Rough figures, taken from calculations and perturbed at random.

Checked the approximate HSE06 metastable charge-state transition level (4+/5+) under the CBM for the ($\mathrm{La_{Hf}}$ + $\mathrm{C_{O}}$) complex in ordered Hf$_{0.5}$Zr$_{0.5}$O$_2$ (Pc, monoclinic, ordered alloy structure) (remark: the host may rearrange around C_O–La_Hf(+5); C_O–La_Hf(+5) may not be converged) and got about 2.5 eV.
Using approximate HSE06, we find that the metastable charge-state transition level (3-/2-) under the CBM for N on O's site next to Ta on Hf's site in HfZrO4 (Pc, an ordered alloy) is about 0.4 eV.
The approximate HSE06 value of the metastable charge-state transition level (+/2+) under the CBM for the ($\mathrm{Ge_{La}}$ + $\mathrm{Ge_{La}}$) complex in hexagonal lanthanum sesquioxide is about 1.47 eV.
If you need the metastable charge-state transition level (+/2+) under the CBM for F on O's site next to N on O's site in cubic Y2O3 (Ia-3), approximate HSE06 gives 3.9 eV.
Note that the approximate HSE06 metastable charge-state transition level (-/0) under the CBM for the ($\mathrm{Vac_{S}}$ + $\mathrm{Al_{Zn}}$) complex in cubic zinc monosulfide is about 0.56 eV.
The metastable charge-state transition level (+/2+) under the CBM obtained with approximate HSE06 for the ($\mathrm{N_{O}}$ + $\mathrm{F_{O}}$) complex in bixbyite yttrium sesquioxide is 4.3 eV.
Using approximate HSE06, we find that the metastable charge-state transition level (3-/2-) under the CBM for the ($\mathrm{Vac_{Hf}}$ + $\mathrm{Si_{Hf}}$) complex in monoclinic hafnium(IV) oxide (P2$_1$/c, monoclinic) (remark: Si_Hf–v_Hf can rearrange into a lower defect) is about 4.09 eV.
What does approximate HSE06 give for the metastable charge-state transition level (-/0) under the CBM of interstitial H next to interstitial H in wurtzite BeO (P63mc)? 0.98 eV.
For the ($\mathrm{In_{Cd}}$ + $\mathrm{Cl_{Te}}$) complex in zinc-blende cadmium(II) telluride (F$\bar{4}$3m, cubic), we find the approximate HSE06 metastable donor ionization energy (0/+) to be about 0.4 eV.
Next is the ($\mathrm{Ti_{Zr}}$ + $\mathrm{C_{O}}$) complex in baddeleyite (zirconium(IV) oxide) (remark: the host may rearrange around C_O–Ti_Zr(+6); C_O–Ti_Zr(+6) may not be converged), where approximate HSE06 puts the metastable charge-state transition level (5+/6+) under the CBM at about 1.84 eV.
For a system consisting of Ta on Hf's site next to interstitial H in HfZrO4 (Pc, an ordered alloy) (remark: some electrons of Ta_Hf–H_i(-5) may be the host's own; Ta_Hf–H_i(-5) may not be converged), the approximate HSE06 metastable charge-state transition level (5-/4-) under the CBM is about 0.14 eV.
The approximate HSE06 number for the metastable charge-state transition level (2+/3+) under the CBM of the ($\mathrm{Vac_{O}}$ + $\mathrm{S_{O}}$) complex in beta-gallium sesquioxide is 4.10 eV.
